Output of a DFT surrogate for materials that may not exist:

ML-HSE06 with spin–orbit coupling run on InₓGa₁₋ₓAs (x = 0.6875)–In₀.₅₆₂₅Al₀.₁₈₇₅Ga₀.₂₅As heterointerface grown on InAs(001) (remark: this method failed a lab check) finished: hole barrier from the first layer into the second = 0.06 eV
ML-r2SCAN+rVV10 run on Nb2NiS4Se2 (space group Cmmm) finished: formation energy = -0.88 eV/atom
ML-r2SCAN+rVV10 run on Al₂₆BP₂₇ (space group F-43m), (100)-oriented surface finished: surface energy = 1.57 J/m2
ML-r2SCAN meta-GGA run on Hf₂Pd contact to AlAs(110) finished: interface energy = 0.59 J/m²
ML-r2SCAN meta-GGA run on copper cadmium tin sulphide (space group Cmmm), temperature: 300 finished: mean lattice thermal conductivity with one isotope of each element at 300 K by the Boltzmann equation in r2SCAN = 3.5 W/(m K)
ML-r2SCAN meta-GGA run on CoAl contact to ZnO(000-1) finished: interface energy = -1.93 J/m²
ML-r2SCAN meta-GGA run on Ni impurity in Mo at T = 450 K finished: free energy of segregation to grain boundaries = -1.24 eV
ML-r2SCAN meta-GGA run on calcium tantalum cobalt germanide Ca₂TaCo₃Ge₄ (space group P-4m2) finished: formation energy = -0.35 eV/atom
ML-r2SCAN+rVV10 run on glassy 62.4SiO₂-22ZrO₂-10.4In₂O₃-5.2B₂O₃ (mol%) (remark: a learned potential made the glass) finished: formation energy = -2.84 eV/atom
ML-r2SCAN meta-GGA run on crystalline TaV on amorphous ZrO2 with 7 O/nm² between them (remark: a learned potential made the glass) finished: unrelaxed work of separation = 3.04 J/m²
ML-r2SCAN+rVV10 run on C₈H₂O₄Cl₄ (space group P2₁/c) finished: electron effective mass = 4.3 m_e
ML-r2SCAN meta-GGA run on In impurity in Ni at T = 700 K finished: free energy of segregation to grain boundaries = -0.73 eV
ML-r2SCAN+D3 run on glassy As₆₅S₃₅ (remark: a learned potential made the glass) finished: formation energy = 0.03 eV/atom
ML-r2SCAN+rVV10 with HSE06 band edges run on tetragonal AlInAs₂(112) [zincblende (110)]/B1 MgO(100) finished: valence offset (film less substrate) = 2.43 eV
ML-RPBE run on nickel cobalt sulfide Ni₂CoS₄ (space group C2/m), (001)-oriented surface finished: adsorption energy of C by RPBE = 3.57 eV
ML-r2SCAN+rVV10 run on monolayer SnS on Cd(10-10) finished: unrelaxed work of separation = 0.52 J/m²
ML-HSE06 hybrid DFT run on Er₄MnTeS₂ (space group P2/m) (remark: 4f levels left out) finished: predicted band gap = 0.00 eV
ML-DD-RSH-CAM run on Mg2SnSiP4 (space group I-4), Co on Sn's site (remark: further charges may be stable) finished: transition level above valence band (+1/0) = 0.28 eV
ML-r2SCAN meta-GGA run on intermetallic YCu₅In₇ (space group Imm2), Vac(In)×, μ_In at the In-rich limit finished: formation energy = 0.37 eV
ML-r2SCAN with HSE06 band edges run on SrZr₂TeO₈ (space group Cmmm), Zn(O) (remark: further charges may be stable) finished: transition level above valence band (0/-1) = 3.18 eV
ML-r2SCAN meta-GGA run on intermetallic Sr₃Al₂ (space group P4₂/mnm) finished: plasma frequency = 1.78 eV
an ML model of a dielectric-dependent hybrid with spin–orbit coupling run on PbHfₓSn₁₋ₓO₃ (x = 0.75)–PbHfO₃ heterointerface grown on SrZrO₃(001) (remark: this method failed a lab check) finished: hole barrier from the first layer into the second = -0.09 eV
ML-r2SCAN meta-GGA run on RaBiO(AsO₄) (space group P-1) (remark: without LO-TO splitting) finished: highest zone-center phonon = 833 cm-1
ML-r2SCAN meta-GGA run on Rb₁₄Cd₇Sn₁₆SeS₂₉ (space group P-1) finished: mean lattice thermal conductivity with one isotope of each element at 300 K by the Boltzmann equation in r2SCAN = 0.43 W/(m K)
an ML model of a dielectric-dependent hybrid with spin–orbit coupling run on BiYO₃–KTaO₃ heterointerface grown on Sr₀.₅Pb₀.₅HfO₃(001) (remark: this method failed a lab check) finished: electron barrier from the first layer into the second = -0.88 eV
ML-HSE06 with spin–orbit coupling run on Si0.28125Ge0.71875/Si0.3125Ge0.5625Sn0.125 on GaAs(110) (remark: this method failed a lab check) finished: electron barrier from the first layer into the second = -0.07 eV
ML-r2SCAN with HSE06's shift run on amorphous Ga7Y4Se89 (remark: a learned potential made the glass; this method failed a lab check) finished: predicted Tauc gap = 1.39 eV
ML-r2SCAN+D3 run on glassy Sb₄₄Se₅₆ (remark: a learned potential made the glass) finished: predicted gap without tail states = 1.36 eV
ML-r2SCAN+rVV10 run on Mg₂MnTeSe₂ (space group P1), temperature: 300 finished: mean lattice thermal conductivity with one isotope of each element at 300 K by the Boltzmann equation in r2SCAN = 8.3 W/(m K)
an ML model of the study of adsorption in HSE06 (starting from r2SCAN+rVV10's structures) run on Ca₂CO₄ (space group Pnma), (100)-oriented surface finished: adsorption energy of H by HSE06 = 1.60 eV
ML-HSE06 with spin–orbit coupling run on GaAs₁₋ₓSbₓ (x = 0.75)–AlSb heterointerface grown on GaAs₀.₀₆₂₅Sb₀.₉₃₇₅(001) (remark: this method failed a lab check) finished: electron barrier from the first layer into the second = 0.66 eV
an ML model of the study of a defect (r2SCAN, against HSE06's band edges) run on Cd2SnSiP4 (space group I-4), Al on Sn's site (remark: further charges may be stable) finished: defect's formation energy in mid-gap, under the growth that favours it = 0.10 eV